ordered Ta2Sn0.5Ge0.5C (P-6m2, hexagonal) was studied in ML-r2SCAN, where its color coordinate L* equals 76.4.

Within ML-r2SCAN, RuCoBiGe (F-43m, cubic) is found to have a color coordinate L* of 77.6.

RhMgSi2 (Cmcm, orthorhombic) was studied in ML-r2SCAN, where its color coordinate L* equals 73.7.

Fe4GaZn2Y4Si7 (P-6m2, hexagonal) was studied in ML-r2SCAN, where its color coordinate L* equals 74.1.

Within ML-r2SCAN, PdSe2Bi2 (P4/mbm, tetragonal) is found to have a color coordinate L* of 77.5.

Hf9Sr2TeC5 (Imm2, orthorhombic) was studied in ML-r2SCAN, where its color coordinate L* equals 69.0.

In6AlSc5 (Immm, orthorhombic) was studied in ML-r2SCAN, where its color coordinate L* equals 77.9.

Within ML-r2SCAN, V4SiGeC2 (R3) is found to have a color coordinate L* of 76.2.

BiInPd14 (P4/mmm, tetragonal) was studied in ML-r2SCAN, where its color coordinate L* equals 83.7.

Within ML-r2SCAN, Cu2PtTa (I-4m2, tetragonal) is found to have a color coordinate L* of 77.0.

Nb5Al (P4/mmm) was studied in ML-r2SCAN, where its color coordinate L* equals 82.3.

BiPTe2 (Fdd2, orthorhombic) was studied in ML-r2SCAN+rVV10, where its color coordinate L* equals 78.9.

Within ML-r2SCAN, RhW3C (Cmcm, orthorhombic) is found to have a color coordinate L* of 80.7.

Within ML-r2SCAN, Ho7V5P16Pd7 (P63/mmc) is found to have a color coordinate L* of 73.7.

Within ML-r2SCAN, Ga6ScY5 (P4/mmm, tetragonal) is found to have a color coordinate L* of 82.5.

Within ML-r2SCAN, Be2Ga8Zn (P4/mmm, tetragonal) is found to have a color coordinate L* of 94.7.

Within ML-r2SCAN, LiZn2Ni4Zr (P1, triclinic) is found to have a color coordinate L* of 79.8.

Within ML-r2SCAN, HfAuNiTi (F-43m, cubic) is found to have a color coordinate L* of 68.8.

Within ML-r2SCAN, W4Ru2CoFe3 (I4/mmm, tetragonal) is found to have a color coordinate L* of 81.6.

Ni4PrB (P6/mmm, hexagonal) was studied in ML-r2SCAN, where its color coordinate L* equals 82.0.

Within ML-r2SCAN, AlFeDy (Pnma, orthorhombic) is found to have a color coordinate L* of 79.1.

Within ML-r2SCAN, PdRh2Y4 (R-3m, rhombohedral) is found to have a color coordinate L* of 76.1.

Within ML-r2SCAN, Pd2Bi9Cu2V3 (C2, monoclinic) is found to have a color coordinate L* of 81.1.

Within ML-r2SCAN, BaW4O12 (Im-3m) is found to have a color coordinate L* of 36.6.

Within ML-r2SCAN, Ga4PtRh3La2 (P-4m2, tetragonal) is found to have a color coordinate L* of 77.9.

Within ML-r2SCAN+rVV10, La8Sb3PTe4 (R-3m) is found to have a color coordinate L* of 61.9.

Within ML-r2SCAN, Mn3PtLa2 (Pm, monoclinic) is found to have a color coordinate L* of 78.5.

Zr4Ta3Ti2Bi2Mo8 (P-4m2) was studied in ML-r2SCAN, where its color coordinate L* equals 79.5.

Y17Te6S9 (Pbca, orthorhombic) was studied in ML-r2SCAN, where its color coordinate L* equals 71.0.

Cr4NiCuSe8 (F-43m, cubic) was studied in ML-r2SCAN, where its color coordinate L* equals 65.3.

ZrPdP (Pnma) was studied in ML-r2SCAN, where its color coordinate L* equals 74.9.

Within ML-r2SCAN+rVV10, InLa3Se4 (Cmmm, orthorhombic) is found to have a color coordinate L* of 51.1.